ScVO₂(SeO₃)₂ (P2₁/c, #14), Sc-site Pd by ML-HSE06 (remark: further charges may be stable) -> transition level ε(+1/0) measured from the VBM 0.5 eV
K₃H(CO₃) (C2, #5), interstitial O by ML-r2SCAN with HSE06 band edges (remark: further charges may be stable) -> transition level ε(+1/0) measured from the VBM 0.6 eV